Read every value below as a machine-learned estimate of what the stated method would give, not as a calculation or measurement. Some random noise has been added.

Density functional theory with ML-estimated r²SCAN puts the dopant segregation energy for substitutional As at the YNi/Si (100) interface (remark: an idealized interface) at -1.7 eV.
The minimum segregation energy (interface minus semiconductor interior, at the most favourable site) that ML-estimated r²SCAN assigns to interstitial Sc at the interface of SiGe (100) with an overlayer of ScGe (remark: an idealized interface) is about -1.3 eV.
Next is an interstitial Cu atom sitting between the BaGe film and the Si (100) surface (remark: an idealized interface), where ML-estimated r²SCAN puts the minimum segregation energy (interface minus semiconductor interior, at the most favourable site) at -1.1 eV.
Evaluating the dopant segregation energy for interstitial Na at the interface of Si (111) with an overlayer of Sc5Si3 (remark: an idealized interface) with ML-estimated r²SCAN gives about -1.0 eV.
